Compound  Symmetry  Functional  Remark  Highest Γ-point phonon frequency [cm⁻¹]
YBi3O6  R-3, #148  ML-r²SCAN  without LO-TO splitting  619
Hf2Cu3MoO9  R-3, #148  ML-r²SCAN  without LO-TO splitting  781
Ca2MgPt3Ge4  P-4m2, #115  ML-r²SCAN  without LO-TO splitting  266
Sr2Zn3SeSO3  Cmm2, #35  ML-r²SCAN  without LO-TO splitting  600
Rb2Hg3Ga2S2I6  P-1, #2  ML-HSEsol  without LO-TO splitting  357
Ca3WO5Cl2  P-1  ML-r²SCAN  without LO-TO splitting  885
Cs2Ca2(SO4)3  P213, #198  ML-HSE  without LO-TO splitting  1227
MoWO6  R3c  ML-r²SCAN  without LO-TO splitting  1074
ErSBr  P4/nmm, #129  ML-r²SCAN  without LO-TO splitting  315
SrCrSi  Pnma, #62  ML-r²SCAN  without LO-TO splitting  321
Ac2CuGaSe5  Pnma, #62  ML-r²SCAN+rVV10  without LO-TO splitting  263
Zr2NiOsSb2  Pm  ML-r²SCAN  without LO-TO splitting  230
Ba4Cd3F14  P-62m, #189  ML-r²SCAN  without LO-TO splitting  406
Ra2VWO6  Fm-3m, #225  ML-r²SCAN+U  without LO-TO splitting  717
Rb3Mg2SbTe2Se3  P21, #4  ML-r²SCAN+rVV10  without LO-TO splitting  306
Rb6AlSb3  P21/m  ML-r²SCAN+rVV10  without LO-TO splitting  339